Wherever a method is named below, the value is a machine-learned estimate of what it would give, not a calculation or measurement. Some random noise has been added.

Estimated r2SCAN predicts the relaxed separation energy per unit area for the In(101)/rock salt-type HfN(001) interface after the addition of 11.6 O atoms per square nanometre (remark: not checked against measurements) to be 0.6 J/m2.
The estimated r2SCAN data give the work of separation for TiN(001) on rutile-type TiO2(100) with a sheet density of 4.9e14 H atoms per cm² between them (remark: not checked against measurements) as about 0.85 J/m2.
Going by estimated r2SCAN, the work of separation for Ti-ended tetragonal perovskite-type PbTiO3(100) covered first with 1/3 ML of N and then with Mo(110) (remark: not checked against measurements) should be 0.8 J/m2.
Within estimated r2SCAN+rVV10, the separation energy per unit area (after relaxation, impurity kept on the side that minimizes the energy) for an interface holding 8.1 atoms/nm² of F between Cu(111) and YB6(111) (calcium hexaboride structure) (remark: this method has passed no lab check, and failed one on pairs that react) comes to about 0.75 J/m2.
In estimated r2SCAN+rVV10, the relaxed separation work associated with the Cd(0001)/ZrO2(111) (baddeleyite structure) stack with an amount of C equivalent to 1.06 ML between the layers (remark: this method failed a lab check: a work of adhesion's change between two substrates) is about 0.62 J/m2.
For In2O3(0001) (corundum structure) coated with Cu(111), with F at a dose of 1.3e15 cm^-2 at the boundary (remark: this method failed a lab check: a work of adhesion's change between two substrates), the estimated r2SCAN+rVV10 interfacial work of separation is 1.0 J/m2.
For the separation energy per unit area (after relaxation, impurity kept on the side that minimizes the energy) for the Ta(110)/HfO2(101) (tetragonal zirconia structure) stack with C at a dose of 4.5e14 cm^-2 between the layers (remark: not checked against measurements), the estimated r2SCAN value is 1.29 J/m².
The entry for tetragonal zirconia-type HfO2(001) covered first with 7.9e14 O atoms per square centimetre and then with Ta(110) (remark: this method failed a lab check: a work of adhesion's change between two substrates) records the estimated r2SCAN+rVV10 interfacial work of separation (both surfaces relaxed, impurity retained by the one that binds it more strongly) as 1.8 J/m2.
The relaxed adhesion energy (work per area to split the interface, minimized over which surface keeps the impurity) for a layer of AgMg(110) on a substrate of α-MoB-type MoB(112) with 13.0 atoms of C per square nanometre sandwiched between them (remark: this method has passed no lab check, and failed one on pairs that react), according to estimated r2SCAN+rVV10, is 1.9 J/m2.
Q: What is the estimated r2SCAN+rVV10 work of separation (relaxed, with the impurity staying on whichever surface gives the lower energy) for the interface between In(101) and molybdenum disilicide-type WSi2(001) containing 13.4 atoms/nm² of H (remark: this method has passed no lab check, and failed one on pairs that react)? A: 0.84 J/m².
Density functional theory with estimated r2SCAN puts the work of adhesion (energy per area to part the interface into relaxed surfaces, leaving the impurity where the energy is lower) for the interface between Bi(0001) and Sc2O3(110) (bixbyite structure) containing an amount of B equivalent to 0.62 ML (remark: not checked against measurements) at 0.2 J/m2.
We report the estimated r2SCAN+rVV10 relaxed separation energy per unit area for Au(001) bonded to ZnF2(110) (rutile structure) with 9.7 atoms of C per square nanometre in between (remark: this method failed a lab check: a work of adhesion's change between two substrates) as 0.43 J/m2.
Estimated relaxed separation work (lower of the values for leaving the impurity on the film or on the substrate) for the Os(0001)/rutile-type TiO2(100) interface after the addition of B at an areal density of 5.9 nm^-2 (remark: not checked against measurements) (estimated r2SCAN): about 1.5 J/m².
With exchange and correlation described by estimated r2SCAN, the relaxed interfacial work of separation for the Sr(001)/CrB-type YSi(010) junction incorporating C at an areal density of 6.4 nm^-2 (remark: not checked against measurements) is about 1.3 J/m2.
The estimated r2SCAN functional places the relaxed work of separation for an interface holding 0.15 ML of P between Pt(111) and rutile-type GeO2(101) (remark: not checked against measurements) at about 0.60 J/m².
Modelling Au(111)/TiO2-ended cubic perovskite-type SrTiO3(001) with an amount of Al equivalent to 1/2 ML between film and substrate (remark: this method failed a lab check: a work of adhesion's change between two substrates) with estimated r2SCAN+rVV10, one finds that the work of separation (relaxed, with the impurity staying on whichever surface gives the lower energy) is 2.1 J/m².
The short answer is that the estimated r2SCAN+rVV10 relaxed separation work (lower of the values for leaving the impurity on the film or on the substrate) for the Au(111)-on-KCl(001) (rock salt structure) interface carrying a sheet density of 1.1e15 C atoms per cm² (remark: this method failed a lab check: a work of adhesion's change between two substrates) is about 0.2 J/m2.
